Estimated by a model fitted to DFT

Formula & Functional & Remark & Result \\
\hline
Pb(111)/TiSi2(111) (C54 type) & ML-estimated r²SCAN+rVV10 & this method has passed no lab check, and failed one on pairs that react & interfacial cleavage energy 0.97 J m-2 \\
tetragonal CaMoO4(112)/hexagonal CdSe(10-10) stack & ML-estimated r²SCAN+rVV10 & - & work of separation (WoS) 0.62 J m-2 \\
cubic Mo3Al2C(100)/tetragonal NbAs(001) stack & ML-estimated r²SCAN+rVV10 & - & work of separation (WoS) 4.55 J m-2 \\
Pm-3m YPd3(100) on Fddd Ag2SO4(001) & ML-estimated r²SCAN+rVV10 & this method failed a lab check: work of separation & work of separation (WoS) 2.2 J m-2 \\
Fm-3m CaTe(100) on R-3m Ba2PCl(10-14) & ML-estimated r²SCAN+rVV10 & - & work of separation (WoS) 0.87 J m-2 \\
Pnma NiGe(101) on Pnma SnSe(100) & ML-estimated r²SCAN+rVV10 & this method failed a lab check: work of separation & work of separation (WoS) 1.02 J m-2 \\
P-3m1 SnS2(0001) on R-3m Bi2Se3(0001) & ML-estimated r²SCAN+rVV10 & - & work of separation (WoS) 0.21 J m-2 \\
orthorhombic KCuO2(110)/tetragonal CuInS2(101) stack & ML-estimated r²SCAN+rVV10 & - & work of separation (WoS) 0.61 J m-2 \\
hexagonal YSi2(10-10)/monoclinic NdSe2(100) stack & ML-estimated r²SCAN+rVV10 & this method failed a lab check: work of separation & work of separation (WoS) 0.63 J m-2 \\
Cmcm ZrSi2(021) on Fm-3m MgO(100) & ML-estimated r²SCAN+rVV10 & this method failed a lab check: work of separation & work of separation (WoS) 0.67 J m-2 \\
cubic Pt(111)/cubic NiAl(111) stack & ML-estimated r²SCAN+rVV10 & - & work of separation (WoS) 4.32 J m-2 \\
Fm-3m Ni(110) on Pm-3m CoGa(110) & ML-estimated r²SCAN+rVV10 & - & work of separation (WoS) 3.76 J m-2 \\